Estimated by a model fitted to DFT

1. YZn(100)/W5Si3(110) junction: ML-r2SCAN+rVV10 interface separation energy 3.49 J/m2
2. Fm-3m InTe(111) on R-3m Sb2Te2Se(0001): ML-r2SCAN+rVV10 (remark: this method failed a lab check: work of separation) interface separation energy 0.44 J/m2
3. RbYS2(0001)/SmSI(0001) junction: ML-r2SCAN+rVV10 interface separation energy 0.26 J/m2
4. Pm-3m YbIn(100) on Pbca ZnAs(001): ML-r2SCAN+rVV10 (remark: this method failed a lab check: work of separation) interface separation energy 1.64 J/m2
5. NbGa3(112)/Pt(100) junction: ML-r2SCAN+rVV10 interface separation energy 4.34 J/m2
6. P4/mmm MnAl(001) on Fd-3m MgSc2S4(100): ML-r2SCAN+rVV10 (remark: this method failed a lab check: work of separation) interface separation energy 1.52 J/m2
7. PbSe(100)/BaZrN2(001) junction: ML-r2SCAN+rVV10 interface separation energy 0.87 J/m2
8. Ba(110) on ScPO4(100) (zircon structure): ML-r2SCAN+rVV10 (remark: this method failed a lab check: a work of adhesion's change between two substrates) work of interfacial separation per unit area 0.81 J/m2
9. tetragonal YSi2(001)/NbSi2(0001) junction: ML-r2SCAN+rVV10 interface separation energy 2.62 J/m2
10. P4/mmm MnPd(110) on P63/mmc Mg3BN3(10-10): ML-r2SCAN+rVV10 (remark: this method failed a lab check: work of separation) interface separation energy 1.74 J/m2
11. CuRhO2(01-12)/Zn2SnO4(001) [spinel (100)] junction: ML-r2SCAN+rVV10 interface separation energy 2.45 J/m2
12. P4/mmm FePt(001) on Pm-3m LaSn3(100): ML-r2SCAN+rVV10 interface separation energy 3.02 J/m2
13. PbClF(001)/CdSnP2(100) junction: ML-r2SCAN+rVV10 interface separation energy 0.46 J/m2
14. CoAl(110) deposited on Ta-terminated aluminium diboride-type TaB2(0001): ML-r2SCAN+rVV10 (remark: this method has passed no lab check, and failed one on pairs that react) work of interfacial separation per unit area 4.95 J/m2
15. HfB12(111)/YbHg(110) junction: ML-r2SCAN+rVV10 interface separation energy 3.27 J/m2
16. Lu(10-10)/Ni5Ge3(110) junction: ML-r2SCAN+rVV10 interface separation energy 3.98 J/m2